Predictions of a model fitted to DFT

ML-r2SCAN run on Sr2CdZnO2S2 (P3m1, No. 156) finished: cell volume per atom = 20.3 Å³ per atom
ML-r2SCAN+U run on gillardite (Cu3Ni(OH)6Cl2) finished: C11 = 118 GPa
ML-r2SCAN run on Ta2Sb (C2/m, No. 12) (remark: probably metallic, and in good metals electrons carry most of the heat) finished: minimal lattice thermal conductivity (k_min) = 0.670 W/mK
ML-r2SCAN run on LiInMo2O8 (C2/c) finished: phonon free energy at 1000 K = -197 meV per atom
ML-r2SCAN run on TbGd (Pm-3m) finished: ⟨ε2^inter⟩ (800–2500 nm) = 29.8
ML-r2SCAN+rVV10 run on SrRh (Pm-3m) finished: energy of cohesion = 3.84 eV/atom
ML-r2SCAN run on Mn6YSnN2 (P4/mmm) finished: degree of spin polarization of the current = 11 %
ML-r2SCAN run on KHgRhCl6 (P-31c, No. 163) finished: hole effective mass in the ab plane = 9.5 m_e
ML-r2SCAN run on AgPaSe3 (C2/m, No. 12) finished: optical refractive index = 3.13
ML-r2SCAN+rVV10 run on cubic CsCl(110)/Te4S7(010) (P-1) finished: interface dipole = -0.47 eV
ML-r2SCAN run on Sr3Rh3GeAs2 (P-62m) finished: ⟨ε2^inter⟩ (800–2500 nm) = 19.6
ML-r2SCAN+rVV10 run on In2SiTe5 (P43, No. 78) finished: estimated minimum direct energy gap = 1.12 eV